Predictions of a model fitted to DFT for materials that may not exist (not first-principles results):

With ML-r2SCAN+rVV10, we obtain for Ba2YBr7 [P21] a me* of 3.8 mₑ.
With ML-r2SCAN meta-GGA, we obtain for Rb4Sr2HoSn2Rh3O14 [P2/m] a me* of 1.06 mₑ.
With ML-r2SCAN+rVV10, we obtain for Na4InSn2Po2 [P21/c] a me* of 0.32 mₑ.
With ML-r2SCAN meta-GGA, we obtain for Al4Ga4CN6O [Amm2] a me* of 0.29 mₑ.
Calculations on C18H20N2 [P21/c] with ML-r2SCAN+rVV10 yield a me* of 4.2 mₑ.
With ML-r2SCAN+U, we obtain for MnVSbO6 [Pbcn] a me* of 2.71 mₑ.
Calculations on Cu2Be7O9 [P-4b2] with ML-r2SCAN+U yield a me* of 3.1 mₑ.
With ML-r2SCAN meta-GGA, we obtain for Na3Pa2Ag3O8 [P4122] a me* of 2.62 mₑ.
With ML-r2SCAN+U, we obtain for MnCr2VO6 [P1] a me* of 5.7 mₑ.
With ML-r2SCAN+rVV10, we obtain for BaAgLaTe2S [Cmcm] a me* of 0.57 mₑ.
Calculations on Ba6BePu2O12 [C2/m] with ML-r2SCAN meta-GGA yield a me* of 24.7 mₑ.
Calculations on CuMg2Nb2O8 [C2/c] with ML-r2SCAN meta-GGA yield a me* of 9.0 mₑ.
Calculations on Sr3InAs3 [Cmce] with ML-r2SCAN+rVV10 yield a me* of 0.37 mₑ.
With ML-r2SCAN+rVV10, we obtain for C9H9YO3S [P-1] a me* of 4.8 mₑ.
With ML-r2SCAN+rVV10, we obtain for Au2Al2Te3Se [C2] a me* of 0.206 mₑ.
With ML-r2SCAN+U, we obtain for CaZrF6 [Fm-3m] a me* of 5.6 mₑ.
With ML-r2SCAN meta-GGA, we obtain for BaIn2Se2 [R-3m] a me* of 0.44 mₑ.
Calculations on CsRb2BAs2 [C2/c] with ML-r2SCAN+rVV10 yield a me* of 0.52 mₑ.
Calculations on K2LaSbS4 [P2/m] with ML-r2SCAN+rVV10 yield a me* of 0.43 mₑ.
Calculations on Li4Ti9V2SeO22 [Fmm2] with ML-r2SCAN+U yield a me* of 5.8 mₑ.
With ML-r2SCAN meta-GGA, we obtain for SrMg3Cu3Te2O11 [C2/m] a me* of 6.8 mₑ.
With ML-HSE06 + SOC, we obtain for CsRbBi4Se7 [C2/m] a me* of 0.252 mₑ.
With ML-r2SCAN+rVV10, we obtain for SrCaZnSe3 [Cmcm] a me* of 0.39 mₑ.
Calculations on Gd2W3O12 [P213] with ML-r2SCAN meta-GGA yield a me* of 7.3 mₑ.